Task: estimate the ML-r²SCAN+rVV10 with HSE06 band edges result for R-3m Bi3Se4(0001) on P63/mmc CuScO2(10-10) (remark: this method failed a lab check).
Answer: electron barrier 2.36 eV

Task: estimate the ML-r²SCAN result for the (013) surface of ZrVFe [Amm2].
Answer: surface energy 2.35 J/m2

Q: What does ML-r²SCAN give for the LaAu₂Cd₅(112) surface [Immm]?
A: The work function is 3.85 eV.

Task: estimate the ML-r²SCAN result for Mo₆C₅ [P6₃/mmc].
Answer: shear modulus 200 GPa